Estimates from a network trained on simulations for possibly hypothetical materials.

With ML-r²SCAN, we obtain for Nd3Pd3Sb4 (I-43d) a hole mass of 1.6 m_e.
Calculations on GaN(000-1) with a Ru overlayer with ML-r²SCAN with HSE06 band edges (remark: this method failed a lab check) yield an electron barrier of 1.3 eV.
Calculations on the bixbyite-type Sc2O3(110)/W(110) interface with ML-r²SCAN+rVV10 (remark: this method failed a lab check) yield a work of separation of 1.7 J/m².
With ML-HSE06 + spin-orbit coupling, we obtain for GaSb/CdSe, pseudomorphic on GaSb(001) (remark: this method failed a lab check) an electron barrier from the first layer into the second of -0.6 eV.
Calculations on glassy InGeTe (atomic ratio In:Ge:Te = 38:37:25) with ML-r²SCAN+rVV10 (remark: a learned potential made the glass) yield a formation energy of -0.1 eV/atom.
Calculations on I-42d AgInS2(110) on C2/m AlWO4(20-1) with ML-r²SCAN+rVV10 (remark: this method failed a lab check) yield a work of separation of 0.6 J/m².
Calculations on a cubic TiN(100) contact to orthorhombic Sb2Se3(100) with ML-r²SCAN+rVV10 with HSE06 band edges (remark: this method failed a lab check) yield an electron barrier of 0.0 eV.
Calculations on crystalline IrNbN2 on amorphous HfO2 with ML-r²SCAN (remark: a learned potential made the glass; this method failed a lab check) yield an effective work function of 4.4 eV.
With ML-r²SCAN, we obtain for Sc2Mn5 (C2) a resistivity at 300 K of 164 μΩ cm.
Calculations on glassy Si–Al–Ta–O (23.4 at.% Si, 5.4 at.% Al, 4.7 at.% Ta and 66.6 at.% O) with ML-r²SCAN (remark: a learned potential made the glass) yield a formation energy of -2.9 eV/atom.
Calculations on AlN(000-1) with an Y3Au2 overlayer with ML-r²SCAN yield an interface energy of 1.2 J/m².
Calculations on PbLa2Br8 (C2/m) with ML-r²SCAN+rVV10 yield an electron effective mass of 4 m_e.